Estimates, from a fitted model

For each compound: ML-estimated average volume per atom [Å³]; ML-estimated Young modulus [gigapascals]; ML-estimated enthalpy of formation [eV/atom]; ML-estimated Vickers hardness [gigapascals]
CuEuFSb, 19.9 55 -1.82 2.79
SrYbCuSe3, 24 65 -1.66 2.05
Ge₃Rb₂S₆, 27 24 -0.83 1.02
Cu₁₃F₁₀H₁₂O₃₄Si₁₀, 10.4 100 -1.97 6.4
Cu₃Pd₃Si, 13.2 160 -0.34 5.8
GeLuPd, 18.3 140 -1.00 5.4
Cl₃NaZn, 24 21 -1.70 0.65
F₄H₂KS₂V, 15.5 24 -1.92 1.65
AsC₆Li₁₈O₆P₃Se₆, 15.2 47 -1.21 2.62
EuFLiSe, 18.5 77 -2.75 2.63
CoSeCl, 19.5 52 -0.63 2.84
Na3BiSb2O8, 13.2 110 -1.74 3.72
Ag₃P₀.₀₉Ga₀.₉₁O₃ (space group #161), 14.4 39 -0.90 2.74
FeMoSe, 15.5 120 -0.27 4.92
Br₆Cr₂S₃, 27 20 -0.63 1.27
AgH₈C₆N₂Cl (space group #14), 10.8 15 -0.03 1.29
H₅NaO₁₄Pb₄Rb₂Zn₂, 13.1 61 -1.28 2.77
Cs2Nb2P2S11, 27 26 -0.91 1.65
BBrO, 21 20 -1.68 2.84
O₁.₉Zr₀.₁, 14.9 21 -0.36 1.65
ScAl3Au2, 17.4 150 -0.64 6.1
CsI₇Sc₂, 42 17 -1.49 0.86
BK₅O₅, 17.9 32 -1.82 1.85
Ba₂Tl (space group #62), 44 20 -0.41 0.84
Br₂O₂₀Sr₂Ta₄Zn₉, 14.0 100 -2.44 5.6
V2S2H16Li5N2O10, 9.7 37 -1.28 1.53
Fe(NO3)3, 13.4 30 -0.50 1.80
sodium erbium tetrafluoride, 12.6 80 -4.00 1.88
AlCl0.3I0.7O, 22 44 -2.35 3.15
F₄H₂O₂RbV, 13.5 28 -2.31 1.47
As₂Cu₂Y, 17.6 100 -0.70 3.05
Ga₆Hf₃Ti₂, 17.2 190 -0.53 5.4